# A fitted model's guesses for materials that may not exist (not calculations)

We ran ML-r2SCAN+rVV10 on hexagonal Zr5Al3 in P6_3/mcm and found that its estimated energy gap is 0.0 eV.
We ran ML-DFT (r2SCAN) on orthorhombic Ba3Ni2Sn7 in Cmmm and found that its estimated energy gap is 0.0 eV.
When Ca3Mg9Al4Ag4Te4S16 in P1 is calculated with ML-DFT (r2SCAN), the estimated energy gap is 2.6 eV.
When orthorhombic Rb2HfO3 in Pnma is calculated with ML-r2SCAN+U, the estimated energy gap is 4.0 eV.
When Ba3Ga3SbGe2O14 in P321 is calculated with ML-DFT (r2SCAN), the estimated energy gap is 3.7 eV.
When tetragonal Li2WF6 in P4_2/mnm is calculated with ML-DFT (r2SCAN), the estimated energy gap is 1.0 eV.
We ran ML-DFT (r2SCAN) on Eu6WO12 in R-3 and found that its estimated energy gap is 0.2 eV.
We ran ML-r2SCAN+rVV10 on cubic CoSbSe in P4_332 and found that its estimated energy gap is 0.6 eV.
We ran ML-DFT (r2SCAN) on trigonal ZnRe2O8 (zinc perrhenate) in P-3m1 and found that its estimated energy gap is 4.5 eV.
When monoclinic Cs2Rb2U2I5Br7 in Cm is calculated with ML-r2SCAN+U, the estimated energy gap is 1.5 eV.
We ran ML-DFT (r2SCAN) on monoclinic HfV8Ag8Ge7O40 in P2_1/c and found that its estimated energy gap is 2.2 eV.
When monoclinic MgSeO4 (magnesium selenate) in C2/c is calculated with ML-DFT (r2SCAN), the estimated energy gap is 3.8 eV.